All results below come from a machine-learned surrogate that estimates what the named method would give; none is a calculation or measurement. Some random noise has been added.

For the segregation energy (final minus initial energy as the dopant leaves the semiconductor interior for the best interface site) of the As-on-Si substitution at the interface of BaSi (relaxed from COD 2311051) on Si(001) (remark: an idealized interface), surrogate r2SCAN yields -1.4 eV.
For a system consisting of an interface between Ca (fcc) and Si(111) containing an interstitial Ru atom (remark: an idealized interface), the surrogate r2SCAN interface segregation energy (lowest-energy interface site minus semiconductor bulk site) is -1.0 eV.
For N occupying one Si site at the interface of Si(001) with an overlayer of amorphous AlO1.29N0.14 (remark: an idealized interface; a learned potential made the glass), the surrogate r2SCAN bulk-to-interface transfer energy (dopant energy at the best interface site minus that in the semiconductor) is -1.47 eV.
Method: surrogate r2SCAN; property: dopant segregation energy (best interface site relative to the semiconductor interior, negative if the interface is preferred); structure: one H atom in an interstitial position at the buried interface of Nb3Au2-covered Ge(111) (remark: an idealized interface); value: about -1.15 eV.
We consider Ni at an interstitial site placed at the amorphous PrYO3-on-Ge(001) interface (remark: an idealized interface; a learned potential made the glass), for which the surrogate r2SCAN energy of segregation (dopant at the optimal interface site minus dopant in the semiconductor) is -0.37 eV.
[surrogate r2SCAN] The dopant segregation energy (best interface site relative to the semiconductor interior, negative if the interface is preferred) for Sc (hcp) on Si(001) with a single Pt interstitial at the interface (remark: an idealized interface) is about -3.7 eV.
